Neural-network predictions for real and hypothetical materials (not calculations).

ML-r²SCAN run on trigonal Au12 Co7 Mn1 Ni4(01-12) slab (space group #164) finished: adsorption energy E_ads of H at the r2SCAN level = -0.36 eV
ML-r²SCAN run on rhombohedral Ge1 O3 Zn1(0001) slab (space group #148) finished: ΔE_HCOO* (r2SCAN) = 0.32 eV
ML-RPBE run on tetragonal B4 Cr4 Ga1(001) slab (space group #115) finished: *CH3 adsorption energy ΔE from RPBE = 0.46 eV
ML-r²SCAN run on CaNi2Si2 (space group P4/nmm), (112) surface finished: ΔE_NH3* (r2SCAN) = -1.01 eV
ML-RPBE run on monoclinic C3 Nb1 Ti5(201) slab (space group #12) finished: ΔE_H (RPBE) = -1.15 eV
an ML model of the study of adsorption in HSE06 (starting from r2SCAN's structures) run on rhombohedral La(10-14) slab (space group #166) finished: hydrogen adsorption energy calculated with the HSE06 hybrid functional = -0.87 eV
ML-RPBE run on orthorhombic Fe3 Y2(101) slab (space group #64) finished: ΔE_H (RPBE) = -0.73 eV
ML-RPBE run on orthorhombic Fe1 N3 O30 Pt1 Ti19(100) slab (space group #62) finished: ΔE_H (RPBE) = -0.47 eV
ML-RPBE run on orthorhombic Ag1 Ba1 Ga1 Se3(150) slab (space group #20) finished: ΔE_N (RPBE) = 2.22 eV
an ML model of the study of adsorption in HSE06 (starting from r2SCAN's structures) run on monoclinic Ag1 Au3 In1 Ru5(001) slab (space group #12) finished: chlorine adsorption energy calculated with the HSE06 hybrid functional = -0.17 eV
ML-RPBE run on hexagonal Ag2 Al7(10-10) slab (space group #194) finished: ΔE_Cl (RPBE) = -1.16 eV
an ML model of the study of adsorption in HSE06+D4 (starting from r2SCAN's structures) run on orthorhombic Cd3 O5 Sr2(010) slab (space group #71) finished: HSE06-D4 adsorption energy of OH = 1.42 eV
ML-RPBE run on trigonal Lu1 N2 Ta2(0001) slab (space group #164) finished: *H2O adsorption energy ΔE from RPBE = -0.93 eV
ML-RPBE run on GaPt3 (space group P-1), (20-1) surface finished: ΔE_H (RPBE) = -0.36 eV
ML-RPBE run on tetragonal La3 Zn2(001) slab (space group #139) finished: ΔE_O (RPBE) = -2.54 eV
ML-r²SCAN run on K2NdBr5 (space group Pnma), (001) surface finished: adsorption energy E_ads of H at the r2SCAN level = 1.83 eV
an ML model of the study of adsorption in HSE06 (starting from r2SCAN's structures) run on triclinic As2 Co3 Sr1(010) slab (space group #2) finished: hydrogen adsorption energy calculated with the HSE06 hybrid functional = -0.44 eV
an ML model of the study of adsorption in HSE06 (starting from r2SCAN's structures) run on monoclinic La2 O3(100) slab (space group #12) finished: ΔE_ads(OH) at the HSE06 level = 1.34 eV
ML-BEEF-vdW, on RPBE's structures run on monoclinic C8 Hf1 Mo6 Ti1(20-1) slab (space group #6) finished: BEEF-vdW adsorption energy of CO = -1.50 eV
an ML model of the study of adsorption in HSE06 (starting from r2SCAN's structures) run on orthorhombic ordered Mg0.25Zn0.75Te(010) slab (space group #31) finished: hydrogen adsorption energy calculated with the HSE06 hybrid functional = 1.65 eV
ML-RPBE run on orthorhombic Nb6 Ta1 Zr1(010) slab (space group #38) finished: ΔE_H (RPBE) = -0.88 eV
ML-RPBE run on trigonal K1 Nb1 O6 Te1(0001) slab (space group #149) finished: ΔE_H (RPBE) = 0.23 eV
an ML model of the study of adsorption in HSE06 (starting from r2SCAN+rVV10's structures) run on rhombohedral Cd1 Ga4 Sb4 Se1(11-20) slab (space group #160) finished: hydrogen adsorption energy calculated with the HSE06 hybrid functional = 0.79 eV
an ML model of the study of adsorption in HSE06 (starting from r2SCAN's structures) run on hexagonal Al1 Ce3 S7 V1(10-12) slab (space group #173) finished: ΔE_ads(CO) at the HSE06 level = -0.79 eV
an ML model of the study of adsorption in HSE06+D4 (starting from r2SCAN's structures) run on Hf3InPd6PtAu9 (space group C2/m), (40-1) surface finished: HSE06-D4 E_ad of N = 0.22 eV
ML-RPBE run on A-site-ordered perovskite CaCu3Ru4O12(100) slab finished: ΔE_S (RPBE) = -0.41 eV
ML-RPBE run on rhombohedral Al5 Ba2 Zn12(10-11) slab (space group #166) finished: ΔE_O (RPBE) = -0.97 eV
ML-RPBE run on tetragonal Ni7 Os3 Sn8(103) slab (space group #123) finished: ΔE_H (RPBE) = -0.59 eV
ML-r²SCAN run on hexagonal Ba2 Co1 Cu1(0001) slab (space group #194) finished: adsorption energy E_ads of H at the r2SCAN level = -0.54 eV
ML-RPBE run on Zr4Cu3Si8 (space group P-4m2), (001) surface finished: ΔE_C (RPBE) = 2.13 eV
ML-RPBE run on cubic Mn3 Si8 Ti1(111) slab (space group #221) finished: ΔE_C (RPBE) = 2.51 eV
ML-RPBE run on Ca3Zn9Ga2 (space group Immm), (015) surface finished: ΔE_O (RPBE) = -1.05 eV